Machine-learning estimates, not calculations

film of Pm-3m TbMg(100) on I4_1/a SrZnF4(001)
functional: ML-estimated r2SCAN+rVV10
remark: this method failed a lab check: work of separation
work of separation per unit area: 2.99 J/m2

film of Immm V3B4(112) on Fm-3m Al(110)
functional: ML-estimated r2SCAN+rVV10
work of separation per unit area: 2.55 J/m2

Al(111) on Pt-ended PtCoO2(0001) (delafossite structure)
functional: ML-estimated r2SCAN+rVV10
remark: this method has passed no lab check, and failed one on pairs that react
interface separation energy: 5.79 J/m2

film of P6/mmm BaAg5(10-10) on Fm-3m Au(100)
functional: ML-estimated r2SCAN+rVV10
work of separation per unit area: 2.23 J/m2

Pnnm CaCl2(110) on I-42d CuInTe2(110)
functional: ML-estimated r2SCAN+rVV10
work of separation per unit area: 0.24 J/m2

Co(0001)/RuSi(110)
functional: ML-estimated r2SCAN+rVV10
remark: this method has passed no lab check, and failed one on pairs that react
interface separation energy: 3.82 J/m2

Pm-3m SrMg(100) on F-43m NbRuSb(110)
functional: ML-estimated r2SCAN+rVV10
remark: this method failed a lab check: work of separation
work of separation per unit area: 2.37 J/m2

film of I4/mmm In(101) on I4_1/amd BaCu2O2(100)
functional: ML-estimated r2SCAN+rVV10
remark: this method failed a lab check: work of separation
work of separation per unit area: 0.97 J/m2